Wherever a method is named below, the value is a machine-learned estimate of what it would give, not a calculation or measurement. Some random noise has been added.

Applied to C on Hf's site next to Pd on Hf's site in HfO2 (Pca21), ML-HSE06 hybrid DFT gives the binding energy for neutral pair from neutral constituents (energy released on pairing) as about 0.9 eV.
Turning to an overlayer of Al(001) on VN(001) with 13.3 atoms of F per square nanometre at the buried interface (remark: not checked against measurements), the ML-r2SCAN meta-GGA work of separation after relaxation amounts to 0.25 J m⁻².
We consider P on O's site next to interstitial Na in alpha-quartz GeO2 (P3121), for which the ML-HSE06 hybrid DFT binding energy (positive if they attract) (between neutral defects) is about 2.9 eV.
For the energy of segregation (dopant at the optimal interface site minus dopant in the semiconductor) of the PtGe2/Si(100) heterointerface hosting the Zr_i defect (remark: an idealized interface), ML-r2SCAN meta-GGA yields -2.6 eV.
The ML-HSE06 hybrid DFT functional places the trapping energy (energy released when the neutral cluster binds one more neutral interstitial) for the defect in Si made by adding the Pt interstitial to the dopant-decorated vacancy CV at about 5.15 eV.
The pairing energy for neutral defects (> 0 is attractive) for the Ga$_\text{Ge}$–Te$_\text{Ge}$ complex in α-Ge, according to ML-HSE06 hybrid DFT, is 1.8 eV.
[ML-HSE06 hybrid DFT] The binding energy (positive if they attract) (between neutral defects) for the tungsten-nitrogen pair (Wᵢ–N_{O}) in anatase (TiO₂) is 3.18 eV.
With exchange and correlation described by ML-r2SCAN+rVV10, the relaxed work of adhesion for an overlayer of Cu3Au(111) on IrO2(101) with 3.1e14 B atoms per square centimetre at the buried interface (remark: this method has passed no lab check, and failed one on pairs that react) is about 2.03 J m⁻².
Method: ML-r2SCAN+rVV10; property: interfacial work of separation (both surfaces relaxed, impurity retained by the one that binds it more strongly); structure: CuAu(101) on tetragonal zirconia-structured ZrO2(001) with B impurities at 1.2e15 cm⁻² trapped beneath the film (remark: this method failed a lab check: a work of adhesion's change between two substrates); value: 1.5 J m⁻².
Within the ML-r2SCAN+rVV10 approximation, the relaxed work of separation for an interface holding 6.3 atoms/nm² of S between Rh(111) and CoSi(001) (remark: this method has passed no lab check, and failed one on pairs that react) takes the value 1.26 J m⁻².
For interstitial Pt at the interface that Si(100) forms with a-Tb2O3 (remark: an idealized interface; a learned potential made the glass), we find the ML-r2SCAN meta-GGA interface segregation energy (referenced to the dopant inside the semiconductor, negative if the best interface site attracts it) to be about -1.57 eV.
